Surrogate-model predictions

4H-SiC (space group P63mc), nitrogen interstitial beside iodine on the carbon site by ML-HSE06 -> binding energy of the complex formed via I_C(+1) + N_i(-1) → I_C–N_i(0) 1.11 eV
tetragonal SrTiO3 (space group I4/mcm), In_Sr-In_Sr pair by surrogate HSE06 -> binding energy, neutral complex from neutral partners 0.04 eV
zinc-blende SiGe, one Ni atom in an interstitial position next to Ta at a site normally held by Si, an ordered alloy by ML-HSE06 -> defect-pair binding energy for Ta_Si(+1) + Ni_i(0) → Ta_Si–Ni_i(+1) 0.23 eV
diamond, In_C-P_C complex by ML-estimated HSE06 (remark: shallow levels aren't counted) -> +2/+1 level below the conduction band minimum 5.02 eV
bixbyite Y2O3, N on interstitial sites carrying total charge -1 by ML-estimated r2SCAN -> kinetic barrier to long-range diffusion 1.45 eV
monoclinic HfO2 (space group P21/c), nearest-neighbour pair of interstitial Mn and the Nb-on-Hf substitution by surrogate HSE06 -> binding energy of the complex formed via Nb_Hf(0) + Mn_i(-1) → Nb_Hf–Mn_i(-1) 0.55 eV
tetragonal rutile SnO2, first-neighbour pair formed by substitutional Zr on the Sn site and the O interstitial by ML-predicted HSE06 (remark: shallow levels aren't counted) -> transition level above valence band (+1/0) 0.91 eV
rhombohedral LaAlO3, nearest-neighbor pair of an extra, interstitial Cl atom and Sc in place of one Al atom by ML-HSE06 -> complex binding energy, Sc_Al(+1) + Cl_i(+2) → Sc_Al–Cl_i(+3) 0.37 eV
GaN (space group P63mc), Si interstitial with charge 0, wurtzite by ML-predicted r2SCAN -> energy barrier for diffusion (excluding formation) 1.24 eV
bulk hexagonal BN, complex of a vacant boron site and a chlorine atom at an interstitial site by ML-predicted HSE06 (remark: shallow levels aren't counted) -> transition level above valence band (0/-1) 2.37 eV
β-Ga2O3, Cd on Ga's site next to N on O's site by surrogate HSE06 -> pair binding energy for a Fermi level at the conduction band's bottom -0.73 eV
α-Al2O3, Ge_Al-Li_Al pair by surrogate HSE06 (remark: shallow levels aren't counted) -> distance of the -1/-3 level below the conduction band 1.59 eV